Rough figures, taken from calculations and perturbed at random.

We consider a nearest-neighbor Zr_In–Zn_In pair in bixbyite In2O3 (Ia-3, #206), for which the approximate HSE06 association energy (neutral defects, positive if bound) is about 1.76 eV.
The approximate r2SCAN number for the energy barrier for three-dimensional migration of the antimony–vacancy pair moving on the silicon sublattice in cubic C1 Si1 (F-43m, #216, 3C, q=0, unpaired electrons: 1) is about 4.1 eV.
Checked the approximate r2SCAN+rVV10 with HSE06 band edges VBO (ZrNI relative to CF) for CF on ZrNI (remark: this method failed a lab check: barrier for holes) and got 4.08 eV.
Applied to As on Ga's site next to Be on Ga's site in zinc-blende GaAs (F-43m), approximate r2SCAN gives the ΔE relative to the closest pair (lowest found, q = +1, d = 5.67 Å) as about 0.1 eV.
If approximate HSE06 is used for a nearest-neighbor S_C–N_C pair in 4H-SiC, the resulting association energy (neutral defects, positive if bound) is 0.5 eV.
Method: approximate r2SCAN; property: segregation energy per defect; structure: W Σ3(112) GB (3× cell, F_i at site 1, P_i at site 3, S_W at the compressed site); value: -0.40 eV.
Turning to the Ru (10-12) grain boundary with C at interstitial site 3, the approximate r2SCAN (Ansatz, on a learned potential's structure, mesh ang: 32) segregation energy per defect amounts to about -0.31 eV.
Property: (1-/2-) thermodynamic transition level above the valence band edge; system: a nearest-neighbor Ta_Hf–S_O pair in monoclinic HfO2 (remark: some electrons of S_O–Ta_Hf(-2) may be the host's own; a level of S_O–Ta_Hf may be missing); approximate r2SCAN value: 4.71 eV.
The approximate r2SCAN (VASP, unrelaxed) data give the change in electron Schottky barrier height for substitutional P on Si site 1 of plane 4, with 4 Si nearest neighbors, in sample 1 of an amorphous Ti0.33Si0.67 contact to Si as about -0.79 eV.
Next is a Na_i center in alpha-quartz SiO2, where approximate HSE06 puts the metastable donor ionization energy (1+/0) at 1.2 eV.
Checked the approximate PBE0 acceptor ionization energy (0/1-) for a W_Hf center in monoclinic HfO2 (P21/c, #14) and got about 5.5 eV.
We consider a nearest-neighbor Al_Ge–Al_Ge pair in rutile GeO2 (P42/mnm, #136), for which the approximate r2SCAN association energy ((Al_Ge–Al_Ge)^{2-} from Al_Ge^{1-} + Al_Ge^{1-}, positive if bound) is about -0.55 eV.
The hole barrier height that approximate r2SCAN with HSE06 band edges assigns to AlGaN2(10-10) with an AuPb2 overlayer (remark: this method failed its lab check) is 2.07 eV.
Approximate r2SCAN most negative segregation energy for Ba in Cu at 650 K: about -3.04 eV.
For Mo(110) on InTaO4(−111) (wolframite structure) (remark: this method failed a lab check: a work of adhesion's change between two substrates), the approximate r2SCAN+rVV10 ideal work of separation is about 2.62 J/m2.
